{"formula": "monoclinic AuTe₂F", "sg": "Cm", "xc": "ML-r2SCAN+rVV10", "heat of formation [eV per atom]": -0.65}
{"formula": "amorphous Co76Fe10Si7B7", "xc": "ML-DFT (r2SCAN)", "remark": "a learned potential made the glass; the modulus is about 15% above a fully relaxed glass's", "elastic modulus [GPa]": 161}
{"formula": "orthorhombic In₂PbO₅", "sg": "Cmcm", "xc": "ML-DFT (r2SCAN)", "ε_∞ (r2SCAN)": 4.78}
{"formula": "PbSn₀.₂₅Ti₀.₇₅O₃/SrTiO₃ heterojunction, coherently strained to (001)-oriented Ba₀.₅Sr₀.₅Zr₀.₇₅Hf₀.₂₅O₃", "xc": "an ML model of a dielectric-dependent hybrid+SOC", "remark": "this method failed a lab check", "valence band offset (first layer relative to the second layer) [eV]": 0.38}
{"formula": "amorphous Fe78Si13P9", "xc": "ML-DFT (r2SCAN)", "remark": "a learned potential made the glass", "gravimetric density [g cm⁻³]": 7.01}
{"formula": "monoclinic MgGeS₃", "sg": "P2₁/c", "xc": "ML-HSE06 with spin-orbit coupling where it matters, averaged at 300 K", "HSE06 mean hole effective mass m_h* [m₀]": 1.70}
{"formula": "HgZn4S5", "sg": "I-4m2", "xc": "ML-DFT (r2SCAN)", "mean κ_lat at 300 K with no phonon–isotope scattering (r2SCAN phonon BTE) [W/m·K]": 4.4}
{"formula": "triclinic C₈H₇BF₄O₂Si", "sg": "P-1", "case": "(001) slab", "xc": "ML-r2SCAN+rVV10", "surface formation energy [J m⁻²]": 0.10}
{"formula": "orthorhombic Au₂O₇Se₂", "sg": "Pba2", "case": "substitutional Ni impurity at the Au site (Ni_Au)", "xc": "ML-r2SCAN+rVV10 with HSE06 band edges", "remark": "further charges may be stable", "E(0/−1) - E_VBM [eV]": 2.01}
{"formula": "monolayer BiOBr on NiTe2", "xc": "ML-r2SCAN+rVV10 with HSE06 band edges", "remark": "this method failed a lab check", "electron injection barrier [eV]": -0.15}
{"formula": "orthorhombic CdAg₂GeSe₄", "sg": "Pna2₁", "case": "at 300 K", "xc": "ML-r2SCAN+rVV10", "k_L (no isotope scattering) [W/m·K]": 0.36}
{"formula": "hexagonal Cr₂AlC(0001) on top of trigonal La₂O₃(0001), fit 2", "xc": "ML-r2SCAN+rVV10", "remark": "this method failed a lab check", "separation work [J m⁻²]": 1.86}
{"formula": "rhombohedral Rh₉Ru₂Mn₂TiMg₄", "sg": "R3m", "case": "(11-26) slab", "xc": "ML-DFT (r2SCAN)", "surface formation energy [J m⁻²]": 2.14}
{"formula": "tetragonal Zn₇Hg₅S₁₂", "sg": "I-4", "case": "(210) slab, from the bulk band edges", "xc": "ML-hybrid DFT (HSE06)", "valence band maximum below the vacuum level [eV]": 6.44}
{"formula": "BiGaSnO5", "sg": "C2/c", "xc": "ML-DFT (r2SCAN)", "m_e* [m₀]": 0.86}
{"formula": "1L BiOCl contacted by Al(111)", "xc": "ML-r2SCAN+rVV10", "work of separation without relaxation [J m⁻²]": 0.26}